Rough figures, taken from calculations and perturbed at random

approximate HSE06 gives a nearest-neighbor pair of a Zn atom occupying a Ga site and Ge on the Ga site in β-Ga2O3 a binding energy (positive if they attract) (Fermi level at mid-gap) of 0.58 eV. approximate HSE06 gives S substituting for Si next to a vacant Si site in silicon a pair binding energy at total charge 0 of 2.68 eV. approximate HSE06 gives one F atom in place of a host O atom directly beside an interstitial H atom in InGaZnO4 (space group P2/m) (an ordered alloy) a fixed-charge binding energy for F_O(+1) + H_i(+1) → F_O–H_i(+2) of 0.42 eV. approximate HSE06 predicts that P on Si's site next to interstitial F in 4H-SiC has a binding energy of the +2 complex of -0.66 eV. approximate HSE06 gives a vacancy of S next to a vacancy of S in cubic ZnS a binding energy in the neutral charge state of 0.77 eV. approximate HSE06 predicts that a nearest-neighbor pair of interstitial hydrogen and a zinc vacancy in zinc-blende ZnSe (space group F-43m) (remark: the host may rearrange around v_Zn–H_i(+1)) has an energy gain upon v_Zn(0) + H_i(+1) → v_Zn–H_i(+1) of 0.98 eV. approximate HSE06 gives the first-neighbour pair formed by a single Ge atom replacing Zr and the Ca-on-Zr substitution in monoclinic ZrO2 (remark: the host may rearrange around Ca_Zr–Ge_Zr(0); the host may rearrange around Ca_Zr(0)) a binding energy in the neutral charge state of 1.04 eV. approximate HSE06 gives Ag on Zn's site next to Cl on O's site in wurtzite ZnO (space group P63mc) a binding energy of the pair in charge state +1 of 0.53 eV. approximate HSE06 predicts that the nearest-neighbour configuration of P substituting for C and P occupying one C site in cubic diamond (C) has a binding energy evaluated at mid-gap of -2.52 eV. approximate HSE06 gives Lu on Hf's site next to Y on Hf's site in monoclinic HfO2 an energy released by the reaction Lu_Hf(0) + Y_Hf(0) → Lu_Hf–Y_Hf(0) of 1.23 eV. approximate HSE06 gives a single Sr atom replacing Hf next to the N-on-O substitution in Hf0.5Zr0.5O2 in hafnia's polar orthorhombic form, with Hf and Zr in alternate (001) planes (remark: the host may rearrange around N_O–Sr_Hf(+6); N_O–Sr_Hf(+6) may not be converged; the host may rearrange around N_O(+5); N_O(+5) may not be converged; the host may rearrange around Sr_Hf(+1)) a binding energy (positive if they attract) (N_O(+5) + Sr_Hf(+1) → N_O–Sr_Hf(+6)) of 0.91 eV. approximate HSE06 predicts that Sb replacing a Ge atom paired with a missing O atom in rutile GeO2 has an association energy for Sb_Ge(+1) + v_O(+2) → Sb_Ge–v_O(+3) of -1.55 eV. approximate HSE06 predicts that a complex of O replacing a N atom and a N atom at an interstitial site in wurtzite AlN (remark: the host may rearrange around O_N–N_i(+1)) has a binding energy of the +1 complex of 0.35 eV. approximate HSE06 gives the C_Si-K_i complex in alpha-quartz SiO2 (space group P3221) (remark: the host may rearrange around C_Si–K_i(-1); the host may rearrange around K_i(-1)) a binding energy associated with C_Si(0) + K_i(-1) → C_Si–K_i(-1) of 1.89 eV. approximate HSE06 gives aluminum on the scandium site paired with a vacant oxygen site in bixbyite Sc2O3 an energy lowering upon pairing, Al_Sc(0) + v_O(+1) → Al_Sc–v_O(+1) of 0.72 eV. approximate HSE06 predicts that the Hf-on-Al substitution directly beside one Mg atom in place of a host Al atom in alpha-Al2O3 (space group R-3c) has a neutral binding energy of 6.89 eV.